# Output of a DFT surrogate for known or invented materials (not first-principles results)

monoclinic Ti8Si(10-1) surface [C2/m] by ML-DFT-r2SCAN => work function 3.6 eV
tetragonal PdSi(001) surface [P4/nmm] by ML-DFT-r2SCAN => work function 4.6 eV